Surrogate-model predictions

We ran estimated r2SCAN+rVV10 on TiPtSn (100) [F-43m]/PbBrF (001) [P4/nmm] and found that its work of separation is 0.85 J/m2.